crystal	symmetry	case	functional	E_m [eV]
Sr2(SbO4)F	C2/c	F migration by the interstitial mechanism, charge: -1, path: the easiest	ML-r2SCAN on a learned potential's paths	0.33
Zn₂(TeO₃)Br₂	Pccn, No. 56	v(Zn) migration, ion charge: 2, path: the easiest	ML-r2SCAN+rVV10 on a learned potential's paths	0.66
BiRhRuO₆	Cc, No. 9	v(Rh) migration, path: the easiest	ML-r2SCAN on a learned potential's paths	2.36
LiAlSe2	I-42d	Li migration by the interstitial mechanism, charge: 1, path: the easiest	ML-HSE06 on a learned potential's paths	0.37